# Predictions of a model fitted to DFT for real and hypothetical materials (not calculations)

1. amorphous Al57Si33Ta10 oxynitride with 35% N: ML-DFT-r2SCAN (remark: a learned potential made the glass) formation energy -2.31 eV/atom
2. amorphous silicon tantalum oxynitride (Si0.83Ta0.17O1.44N0.43): ML-DFT-r2SCAN (remark: a learned potential made the glass) formation energy -2.39 eV/atom
3. amorphous Sb60Te40: ML-r2SCAN+D3 (remark: a learned potential made the glass) formation energy 0.02 eV/atom
4. a-Si$_{0.6}$Al$_{0.31}$Sr$_{0.09}$O$_{1.755}$: ML-DFT-r2SCAN (remark: a learned potential made the glass) formation energy -3.03 eV/atom
5. a-Se0.69Ge0.22Si0.09: ML-r2SCAN+D3 (remark: a learned potential made the glass) formation energy -0.22 eV/atom
6. a-Se0.78Sb0.13Ge0.09: ML-r2SCAN+D3 (remark: a learned potential made the glass) formation energy -0.06 eV/atom
7. a-Te0.59Ge0.29Se0.12: ML-r2SCAN+D3 (remark: a learned potential made the glass) formation energy 0.02 eV/atom
8. a-Ge0.59Se0.41: ML-r2SCAN+D3 (remark: a learned potential made the glass) formation energy -0.06 eV/atom
9. a-As0.52Se0.35Si0.13: ML-r2SCAN+D3 (remark: a learned potential made the glass) formation energy -0.07 eV/atom
10. a-S0.89As0.11: ML-r2SCAN+D3 (remark: a learned potential made the glass) formation energy 0.02 eV/atom
11. amorphous Sb15Ge13Se37S35: ML-r2SCAN+D3 (remark: a learned potential made the glass) formation energy -0.14 eV/atom
12. amorphous As48Al47La5 oxynitride with 15% N: ML-DFT-r2SCAN (remark: a learned potential made the glass) formation energy -2.35 eV/atom
13. a-S0.93Sb0.04Ge0.03: ML-r2SCAN+D3 (remark: a learned potential made the glass) formation energy 0.00 eV/atom
14. a-Se0.37Si0.33Ge0.3: ML-r2SCAN+D3 (remark: a learned potential made the glass) formation energy -0.13 eV/atom
15. a-MgSiAlTiO$_{x}$N$_{y}$ (Mg:Si:Al:Ti = 41:39:14:6, O:N = 71:29): ML-DFT-r2SCAN (remark: a learned potential made the glass) formation energy -2.39 eV/atom
16. a-Si0.59Y0.41O1.79: ML-DFT-r2SCAN (remark: a learned potential made the glass) formation energy -3.28 eV/atom
17. a-As0.44Te0.43Si0.13: ML-r2SCAN+D3 (remark: a learned potential made the glass) formation energy 0.08 eV/atom
18. a-Ge0.51Se0.29Te0.2: ML-r2SCAN+D3 (remark: a learned potential made the glass) formation energy -0.04 eV/atom
19. amorphous silicon strontium magnesium oxynitride (Si0.58Sr0.21Mg0.21O0.944N0.424): ML-DFT-r2SCAN (remark: a learned potential made the glass) formation energy -2.41 eV/atom
20. a-Al0.68Si0.19Sc0.13O1.59: ML-DFT-r2SCAN (remark: a learned potential made the glass) formation energy -3.15 eV/atom
21. a-Sb0.35Se0.28Te0.23Si0.14: ML-r2SCAN+D3 (remark: a learned potential made the glass) formation energy -0.10 eV/atom
22. amorphous silicon tantalum scandium oxynitride (Si0.73Ta0.15Sc0.12O1.029N0.658): ML-DFT-r2SCAN (remark: a learned potential made the glass) formation energy -2.18 eV/atom
23. amorphous Al63Sr25Si12 oxide: ML-DFT-r2SCAN (remark: a learned potential made the glass) formation energy -3.18 eV/atom
24. amorphous silicon lanthanum oxynitride (Si0.88La0.12O1.073N0.578): ML-DFT-r2SCAN (remark: a learned potential made the glass) formation energy -2.27 eV/atom
25. amorphous As48Al39Ta13 oxynitride with 7% N: ML-DFT-r2SCAN (remark: a learned potential made the glass) formation energy -2.43 eV/atom
26. a-Se0.57As0.28S0.15: ML-r2SCAN+D3 (remark: a learned potential made the glass) formation energy 0.00 eV/atom
27. amorphous Si54Cr34Y12 oxynitride with 11% N: ML-DFT-r2SCAN (remark: a learned potential made the glass) formation energy -2.66 eV/atom
28. a-Ge0.37Se0.27As0.24S0.12: ML-r2SCAN+D3 (remark: a learned potential made the glass) formation energy -0.06 eV/atom
29. amorphous Si78Sc13Mg9 oxide: ML-DFT-r2SCAN (remark: a learned potential made the glass) formation energy -2.99 eV/atom
30. amorphous Ga15Ge8Si9Se68: ML-r2SCAN+D3 (remark: a learned potential made the glass) formation energy -0.35 eV/atom
31. a-S0.92Ge0.08: ML-r2SCAN+D3 (remark: a learned potential made the glass) formation energy -0.04 eV/atom
32. a-Te0.59Si0.23As0.12Ge0.06: ML-r2SCAN+D3 (remark: a learned potential made the glass) formation energy 0.04 eV/atom